formula, symmetry, case, method, remark, result
Lu15Al2Zn9Ge2C3, I4mm, -, ML-r2SCAN, -, shear modulus 58 GPa
Sc10SnPb3, I4/mmm, -, ML-r2SCAN, -, plasma frequency 1.96 eV
amorphous Se0.41S0.27Ge0.16Si0.16, -, -, ML-r²SCAN+D3, a learned potential made the glass, formation energy -0.35 eV/atom
CsCuTe, P63/mmc, I_Te defect, ML-r²SCAN+rVV10 with HSE06 band edges, further charges may be stable, transition level above valence band (+1/0) 1.32 eV
R-3m Y2C(10-14) on P63/mmc Sc2O2S(0001), -, -, ML-r²SCAN+rVV10, this method failed a lab check, work of separation 1.37 J/m²
MoS2 monolayer/Bi(0001) interface, -, -, ML-r²SCAN+rVV10, -, unrelaxed work of separation 0.30 J/m²
V(110) on top of TaB(101) (CrB type), -, -, ML-r²SCAN+rVV10, this method failed a lab check, work of separation 5.09 J/m²
Im-3m Mo(110)/F-43m CdSe(100) interface, -, -, ML-r²SCAN+rVV10 with HSE06 band edges, this method failed a lab check, electron barrier 0.32 eV
Hf4Ti4Nb3SbSe26, P1, -, ML-r2SCAN, -, bulk modulus 24.6 GPa
PdIn/β-Ga2O3(100) Schottky contact, -, -, ML-r²SCAN with HSE06 band edges, this method failed a lab check, electron barrier 0.48 eV
Ba7Sr9Mo2O22(001), C2/m, -, ML-r2SCAN, -, surface energy 0.70 J/m²
SrMoO4, I41/a, "interstitial Sr, in the growth that favours it most", ML-r²SCAN with HSE06 band edges, further charges may be stable, formation energy with Fermi level in mid gap 1.93 eV
Co6Ir4P2Ga7Al, C2/m, -, ML-PBEsol, -, bulk modulus 211 GPa
K2NaY3Tl6Cl18, P21/c, -, ML-r²SCAN+rVV10, -, formation energy -2.02 eV per atom
amorphous Al59Si38Ti3 oxide, -, -, ML-r2SCAN, a learned potential made the glass, static dielectric constant 6.60
amorphous Ta0.49Al0.27Hf0.24O2.11, -, -, ML-r²SCAN with HSE06's shift, a learned potential made the glass; this method failed a lab check, estimated Tauc gap 4.87 eV
amorphous Si0.42Se0.3Ge0.22Te0.06, -, -, ML-r²SCAN with HSE06's shift, a learned potential made the glass; this method failed a lab check, estimated Tauc gap 1.10 eV
TbNiZn, Pnma, "neutral Ni vacancy, Ni-rich", ML-r2SCAN, -, formation energy 1.03 eV
InAs/Hg0.5625Mg0.4375S on GaAs(110), -, -, ML-HSE06 + spin-orbit coupling, this method failed a lab check, hole barrier from the first layer into the second 1.50 eV
monolayer MoSe2 on Rh(100), -, -, ML-r²SCAN+rVV10, -, unrelaxed work of separation 1.55 J/m²
RbNi(SO4)F, Pna21, -, ML-r²SCAN+U, -, mean electron effective mass 29 electron masses
ZrS3 monolayer/Pt(110) interface, -, -, ML-r²SCAN+rVV10 with HSE06 band edges, this method failed a lab check, electron barrier 0.35 eV
Nb3Te/AlGaAs2(001) Schottky contact, -, -, ML-r²SCAN with HSE06 band edges, this method failed a lab check, electron barrier 0.89 eV
In16Sn4TeAs8Se3, P-1, -, ML-HSE06+D3, -, estimated band gap 0.18 eV